These calculated values have been blurred a little, so none is exact

approximate HSE06 gives the C_Ga-V_N pair in hexagonal GaN (remark: C_Ga–v_N can rearrange into a lower defect) a binding energy for C_Ga(+1) + v_N(-1) → C_Ga–v_N(0) of 1.78 eV.
approximate HSE06 predicts that the Mg_Hf-S_O pair in monoclinic HfO2 (remark: Mg_Hf–S_O(+6) may not be converged; the host may rearrange around S_O(+6); S_O(+6) may not be converged) has an association energy for Mg_Hf(0) + S_O(+6) → Mg_Hf–S_O(+6) of 3.45 eV.
approximate HSE06 gives N substituting for Si paired with an empty Si lattice site at nearest-neighbour distance in silicon a binding energy (positive if they attract) (between neutral defects) of 2.4 eV.
approximate HSE06 gives Be substituting for Al paired with Hf in place of one Al atom in wurtzite AlN a charge-conserving binding energy for Be_Al(-1) + Hf_Al(+1) → Be_Al–Hf_Al(0) of 0.5 eV.
approximate HSE06 predicts that the Al_Ge-Si_Ge pair in diamond-cubic Ge (Fd-3m) has a binding energy (positive if they attract) (Fermi level at the conduction band's bottom) of -0.12 eV.
approximate HSE06 gives a single C atom replacing O as a nearest neighbour of the Mg_Ga substitutional defect in β-Ga2O3 (remark: the host may rearrange around C_O–Mg_Ga(+1); the host may rearrange around C_O(+2)) a pair binding energy (C_O(+2) + Mg_Ga(-1) → C_O–Mg_Ga(+1)) of 0.54 eV.
approximate HSE06 gives the nearest-neighbour pair of the N-on-As substitution and S at a site normally held by As in zinc-blende GaAs (F-43m) a binding energy of the pair in charge state +1 of -0.13 eV.
approximate HSE06 predicts that Hf at a Ge site next to a H_i interstitial in alpha-quartz GeO2 has a binding energy evaluated at the host's own trapped hole's level of 0.13 eV.
approximate HSE06 gives nitrogen at a carbon site next to the silicon vacancy in 4H-SiC (remark: N_C–v_Si can rearrange into a lower defect; v_Si can rearrange into a lower defect) an energy gain upon N_C(+1) + v_Si(-3) → N_C–v_Si(-2) of 2.7 eV.
approximate HSE06 gives substitutional gallium on the hafnium sublattice next to silicon replacing a hafnium atom in Hf0.5Zr0.5O2 in hafnia's polar orthorhombic form, with Hf and Zr in alternate (001) planes a fixed-charge binding energy (q = -1) of 0.7 eV.